{"compound": "melt-quenched amorphous (Ta2O5)0.6(Y2O3)0.4", "method": "ML-r²SCAN+rVV10", "remark": "a learned potential made the glass", "ΔE_form [eV per atom]": -3.37}
{"compound": "As2Ca12P4Se3", "space_group": "F-43m", "method": "ML-r²SCANh", "optical permittivity ε_opt": 4.96}